Learned estimates of DFT results for materials that may not exist:

At the ML-r2SCAN+rVV10 level, a (001)-oriented Pt4OBi surface (P2/m, monoclinic) shows a WF of 5.07 eV.

According to ML-r2SCAN+rVV10, monolayer TiS3 on Co(10-10) has a work per unit area to rigidly separate the interface of 3.09 J/m2.

At the ML-r2SCAN with hybrid band edges level, Al0.6Mg0.4O1.3 on a 4H-SiC substrate (remark: a learned potential made the glass; this method failed a lab check) shows an electron barrier height of 0.69 eV.

According to an ML model of a dielectric-dependent hybrid + spin-orbit coupling, the β-AlGaO3/β-AlxIn1−xGaO3 (x = 0.75) heterojunction grown on β-Al1.25In0.5Ga0.25O3(010) (remark: this method failed a lab check) has a valence band offset ΔE_v (positive if lower in β-Al0.75In0.25GaO3) of -0.01 eV.

According to ML-DFT (r2SCAN), the (211) surface of MgWO3 (P-1) has an ionization potential of 4.27 eV.

According to ML-r2SCAN+rVV10, amorphous B50Si50 oxynitride with 35% N (remark: a learned potential made the glass) has a gravimetric density of 2.19 g cm⁻³.

According to ML-r2SCAN with HSE06 band edges, Te(i) in BiLiTe2 (R-3m, rhombohedral) (in the growth regime where the defect forms most readily) (remark: further charges may be stable) has a defect formation energy at mid-gap of 1.86 eV.

At the ML-DFT (r2SCAN) level, Ca4Ga3Sn (Pmm2) shows a bulk elastic modulus of 40.7 GPa.

According to ML-DFT (r2SCAN), MnRu5Al4 (P4/mmm) has a bulk elastic modulus of 222 GPa.

According to ML-hybrid DFT (HSE06), La4VNb2 (C2/m, monoclinic) has a predicted VBM–CBM gap of 0.00 eV.

At the ML-r2SCAN+rVV10 with HSE06 band edges level, I4mm Pb2ZrTiO6(100) [perovskite (110)] on Fm-3m ZrO2(110) shows a valence band offset ΔE_v (positive if lower in ZrO2) of 0.86 eV.

According to ML-r2SCAN+rVV10, a-MgO-HfO2 (molar ratio 67:33) (remark: a learned potential made the glass) has an elastic modulus (E) of 135 GPa.

According to ML-HSE06 with spin-orbit coupling where it matters, averaged at 300 K, over all directions, B2SO6 (P21/c) has an average hole effective mass (HSE06) of 6.9 m_e.

According to ML-DFT (r2SCAN), a (11-1)-oriented MnY2C2 surface (C2/m, monoclinic) has a WF of 2.81 eV.

According to ML-r2SCAN+rVV10, a-Al83H14Zr3 (3.318 g/cm3) (remark: a learned potential made the glass) has an energy of formation of 0.15 eV per atom.

According to ML-GW (G0W0@r2SCAN), PbCdAl3S5Xe (P1, triclinic) has a predicted VBM–CBM gap of 3.28 eV.